Estimated by a model fitted to DFT

Pm-3m Pd3Sn(100) on Aem2 Bi2TeO5(100) by ML-predicted r²SCAN+rVV10 (remark: this method failed a lab check: work of separation) => work of separation (WoS) 1.12 J/m^2